Machine-learning estimates for materials that may not exist (not calculations)

Calculations on the (001) surface of CsGdMgO10W3 (P-1) with ML-DFT (r2SCAN) yield an ionization energy of 1.84 eV.
With ML-DFT (r2SCAN), we obtain for the (110) surface of KBaP (F-43m) an ionization energy of 2.62 eV.
With ML-DFT (r2SCAN), we obtain for the (010) surface of Cs6Hf3Sc2Mo10O41 (P-1) an ionization energy of 3.88 eV.
Calculations on the (110) surface of ordered Sr0.5Ba0.5Te (P4/mmm) with ML-DFT (r2SCAN) yield an ionization energy of 4.56 eV.